Calculated results with some random noise added

1. monoclinic HfO2, Sr on Hf's site next to Ta on Hf's site: approximate HSE06 fixed-charge binding energy (q = -2) 0.38 eV
2. diamond cubic Si, one Te atom in place of a host Si atom paired with one Se atom in place of a host Si atom at nearest-neighbour distance: approximate HSE06 transition level above valence band (+1/0) 1.25 eV